compound & space group & functional & estimated band gap [eV] \\
\hline
Ir$_2$KRh$_3$S$_8$ & Cmcm & ML-HSE06 & 1.6 \\
CLiSb & Cmcm & ML-HSE06 & 0.0 \\